Estimates only: a machine-learned model predicted what each named method would give, and no value below is a calculation or measurement. Some random noise has been added.

Based on ML-estimated HSE06, the pair dissociation energy (energy needed to split the neutral pair into isolated neutral defects) for the nearest-neighbour configuration of Cl substituting for O and one Ni atom in an interstitial position in θ-Al2O3 is estimated at about -1.0 eV.
The table lists the ML-estimated r2SCAN interfacial work of separation for Al(001)/Ti-ended aluminium diboride-type TiB2(0001) with 5.3e14 atoms/cm² of B between film and substrate (remark: not checked against measurements) as 3.7 J/m².
Applied to substitutional Y on the Si site in the first coordination shell of Al on the Si sublattice in SiGe, ordered as zinc blende (the real alloy is random), ML-estimated HSE06 gives the pairing energy (isolated neutral defects minus neutral pair, positive if bound) as 0.33 eV.
In ML-estimated HSE06, the total binding energy (neutral cluster relative to all its separate neutral parts, positive if bound) associated with a single Zn3V defect in Ge (Fd-3m) is 2.6 eV.
The ML-estimated r2SCAN segregation energy (energy change on moving the dopant from inside the semiconductor to its most stable interface site) for Mo3Ge on Si(111) with interstitial Nb at the interface (remark: an idealized interface) is -2.6 eV.
We report the ML-estimated HSE06 neutral-state binding energy for substitutional Sn on the Si site and a single S interstitial on neighbouring sites in SiGe as 0.3 eV.
Modelling In at a site normally held by Si at the buried interface of PdSi-covered SiGe(110) (remark: an idealized interface) with ML-estimated r2SCAN, one finds that the interfacial segregation energy is -1.2 eV.
We report the ML-estimated r2SCAN dopant segregation energy (best interface site relative to the semiconductor interior, negative if the interface is preferred) for one Cl atom in an interstitial position located at the Ge(001)/Al boundary (remark: an idealized interface) as -2.7 eV.
The short answer is that the ML-estimated HSE06 binding energy of the added interstitial for a single Li interstitial trapped by a vacant site bordered by one Si in substitutional positions in Ge (remark: all defects neutral) is about 1.8 eV.
